These calculated values have been blurred a little, so none is exact.

Density functional theory with approximate r2SCAN (VASP, relaxed) puts the segregation energy relative to the bulk for the selenium interstitial at site 3 (2 Hf and 5 Si neighbours) in an amorphous Hf$_{0.50}$Si$_{0.50}$ contact layer on silicon (sample 4) at about -0.05 eV.
For CoSi(100)/SrHCl(001) (remark: this method failed a lab check: a barrier's change between two metals on one substrate), the E$_F$ − E$_v$ at the interface expected from approximate r2SCAN+rVV10 with HSE06 band edges is 2.7 eV.
Method: approximate HSE; property: E(impurity at interface) − E(impurity in bulk Si); structure: Bi in place of Ge or Si at the interface of Si0.75Ge0.25 on Si(110) (1.19×10¹⁴ per cm²) (remark: the alloy is an ordered stand-in); value: 0.0 eV.
With approximate HSE, the charge-state transition level (3-/4-) referenced to the VBM for Zn on Ga's site next to a vacancy of Ga in zinc-blende GaP (F-43m) (remark: Zn_Ga–v_Ga can rearrange into a lower defect) is about 1.5 eV.
In this work, the valence band offset (film relative to the substrate) for the ZnCl$_2$(010)/Ca$_4$Al$_6$O$_{13}$(100) heterojunction at the approximate r2SCAN+rVV10 with HSE06 band edges level is about -0.8 eV.
Based on approximate r²SCAN, the migration barrier for 3D diffusion for migration of the He interstitial in bixbyite In$_2$O$_3$ (q = 0) is estimated at about 0.65 eV.
The approximate r²SCAN relative energy of the most stable configuration found at 4.36 Å separation (q = -2, closest pair set to zero) for Al at the Si position neighboring Al at the Si position (Al$_{Si}$–Al$_{Si}$) in zinc blende CSi is -0.31 eV.
In the approximate HSE description of In incorporated on Al or Ga sites at the Al$_{0.25}$Ga$_{0.75}$N/GaN(0001) heterojunction interface (2.85×10¹⁴ atoms/cm²), the ΔE$_{seg}$ (Al$_{0.25}$Ga$_{0.75}$N bulk → interface) is about -0.06 eV.
The short answer is that the approximate r²SCAN change in the band offsets of Al$_{0.25}$Ga$_{0.75}$As relative to GaAs for antimony occupying the arsenic site at the boundary between the Al$_{0.25}$Ga$_{0.75}$As layer and the underlying GaAs(001) (1.56×10¹⁴ atoms/cm²) is about 0.00 eV.
The value we adopt for the approximate r2SCAN with HSE06 band edges E$_F$ − E$_v$ at the interface of the NiGa/ZnS(110) interface (remark: this method failed a lab check: a barrier's change between two contacts on one III–V crystal; this method failed a lab check: a barrier's change between two nitrides or other such compounds on Si or Ge) is about 2.24 eV.
